# Neural-network predictions for possibly hypothetical materials

hexagonal TaB2(10-12)/tetragonal BAsO4(100); ML-r²SCAN+rVV10 with HSE06 band edges (remark: this method failed a lab check); electron barrier: 1.91 eV
tetragonal WSi2(001)/trigonal Se(10-10); ML-r²SCAN+rVV10 with HSE06 band edges (remark: this method failed a lab check); electron barrier: 1.04 eV
monoclinic NbAs2(10-1)/tetragonal SnO2(100); ML-r²SCAN+rVV10 with HSE06 band edges (remark: this method failed a lab check); electron barrier: -0.27 eV
fcc Au(110)/hexagonal GaN(0001)A; ML-r²SCAN+rVV10 with HSE06 band edges (remark: this method failed a lab check); electron barrier: 1.09 eV
D022 NbGa3(101)/tetragonal AlInAs2(112) [zincblende (110)], fit 4; ML-r²SCAN+rVV10 with HSE06 band edges (remark: this method failed a lab check); electron barrier: 0.56 eV
α-Ga(001)/antifluorite Li2O(111), fit 2; ML-r²SCAN+rVV10 with HSE06 band edges (remark: this method failed a lab check); electron barrier: 3.64 eV
Pm-3m ScPd3(110) on Fd-3m Si(110); ML-r²SCAN+rVV10 with HSE06 band edges (remark: this method failed a lab check); electron barrier: 0.72 eV
TiSi2(010) (Cmcm)/orthorhombic AlGaAs2(010) [wurtzite (10-10)]; ML-r²SCAN+rVV10 with HSE06 band edges (remark: this method failed a lab check); electron barrier: 1.02 eV
Pm-3m PrMg(110) on Immm CsS(101); ML-r²SCAN+rVV10 with HSE06 band edges (remark: this method failed a lab check; 4f levels left out); electron barrier: 0.43 eV
TiSi2(001) (Fddd)/hexagonal InN(10-10); ML-r²SCAN+rVV10 with HSE06 band edges (remark: this method failed a lab check); electron barrier: -0.79 eV
fcc Cu(111)/hexagonal K3Sb(10-10), fit 2; ML-r²SCAN+rVV10 with HSE06 band edges (remark: this method failed a lab check); electron barrier: 0.07 eV
monoclinic TaAs2(20-1)/cubic AlAs(110); ML-r²SCAN+rVV10 with HSE06 band edges (remark: this method failed a lab check); electron barrier: 0.78 eV
hexagonal Zr(10-11)/brownmillerite Ba2In2O5(100); ML-r²SCAN+rVV10 with HSE06 band edges (remark: this method failed a lab check); electron barrier: -0.26 eV
cubic HfN(100)/trigonal Ho2O2Se(0001); ML-r²SCAN+rVV10 with HSE06 band edges (remark: this method failed a lab check; 4f levels left out); electron barrier: 0.44 eV
monoclinic NbSb2(20-1)/zircon-type NbBO4(100); ML-r²SCAN+rVV10 with HSE06 band edges (remark: this method failed a lab check); electron barrier: 0.62 eV
cubic TiN(100)/sillenite Bi12SiO20(110); ML-r²SCAN+rVV10 with HSE06 band edges (remark: this method failed a lab check); electron barrier: 0.59 eV